Surrogate-model predictions

| Formula | Method | Remark | Work of separation W_sep [J/m²] |
|---|---|---|---|
| film of Pnma IrSi (101) on Fm-3m ScN (100) | ML-estimated r2SCAN+rVV10 | this method failed a lab check: work of separation | 2.12 |